These calculated values have been blurred a little, so none is exact.

The value we adopt for the approximate HSE06 transition level ε(+/0) measured from the VBM of Fe on Ga's site next to interstitial Li in β-Ga2O3 (C2/m) is about 3.74 eV.
Note on Lu on Hf's site next to Si on Hf's site in monoclinic HfO2 (P21/c) (remark: some electrons of Lu_Hf–Si_Hf(-3) may be the host's own; some electrons of Si_Hf(-2) may be the host's own): E_bind ((Lu_Hf–Si_Hf)³⁻ from Lu_Hf⁻ + Si_Hf²⁻, > 0 is attractive) with approximate HSE06 is about -0.55 eV.
The valence band offset ΔE_v (positive if lower in ZrNBr) obtained with approximate r²SCAN+rVV10 with HSE06 band edges for the 2D heterostructure zirconium nitride bromide/bismuth triiodide (remark: this method failed a lab check: barrier for holes) is about -0.21 eV.
The predicted solute segregation energy ΔE_seg referenced to a bulk-like site in Si for Li_i at the Si₀.₇₅Ge₀.₂₅/Si(001) heterointerface (1.69×10¹⁴ per cm²) (remark: the alloy is an ordered stand-in), using approximate HSE06, is about -0.02 eV.
[approximate r2SCAN] The upper bound on the 3D migration barrier for Mo diffusing interstitially in polar orthorhombic HfO₂ (charge state +2) (remark: If the spin changes on the way, to 2 unpaired electrons, the barrier in r2SCAN could be as low as 2.79 eV; If the spin changes on the way, to 2 unpaired electrons, the barrier in HSE06 could be as low as 2.98 eV) is about 3.94 eV.
Entry for W on Hf's site next to interstitial H in monoclinic HfO2 (P21/c): approximate r2SCAN E_bind ((W_Hf–Hᵢ)²⁺ from W_Hf⁺ + Hᵢ⁺, > 0 is attractive) = -0.56 eV.
Density functional theory with approximate HSE06 puts the transition level ε(0/-) measured down from the CBM for the Sr_Hf-Zr_Hf associate in baddeleyite-type HfO₂ at about 5.01 eV.
In approximate r²SCAN+rVV10 with HSE06 band edges, the valence band offset ΔE_v (positive if lower in RhF₃) associated with the zirconia(110) (Fm3̄m)/rhodium trifluoride (101̄4) (R3̄c) heterojunction is about -0.12 eV.
In approximate r2SCAN, the E_m in the (0 0 1) plane associated with He migration by the interstitial mechanism in InGaAs2 (P-4m2, ordered zinc-blende, charge 0) is about 0.42 eV.
Property: Φ_Bn; system: a VPd₃/aluminum nitride (0001) Schottky contact (remark: this method failed its lab check); approximate r²SCAN with HSE06 band edges value: 2.66 eV.
For reference, the approximate HSE06 transition level ε(2+/0) measured down from the CBM for the Ge_Ga-Zr_Ga associate in monoclinic Ga₂O₃ (remark: at or just beyond a band edge in HSE06) is about -0.31 eV.
The E_bind (neutral pair from neutral constituents, > 0 is attractive) for the C_N-V_N associate in GaN, according to approximate HSE06, is about 2.91 eV.
Approximate HSE06 transition level ε(0/-) measured from the VBM for the N_S-Nb_W associate in tungstenite (WS₂) (P6₃/mmc): about -0.4 eV.
Within approximate r2SCAN, the migration barrier for 3D percolation for Zn migration by the interstitial mechanism in AlAs (F-43m, zinc-blende, charge 0) comes to about 1.2 eV.
With the approximate dielectric-dependent hybrid + spin-orbit coupling functional, the valence band offset ΔE_v (positive if lower in β-Al₀.₇₅In₀.₂₅GaO₃) for β-Al₀.₇₅In₀.₅Ga₀.₇₅O₃/β-Al₀.₇₅In₀.₂₅GaO₃, pseudomorphic on β-Al₀.₇₅In₀.₅Ga₀.₇₅O₃(2̄01) (remark: this method failed a lab check: barrier for holes) works out to 0.22 eV.
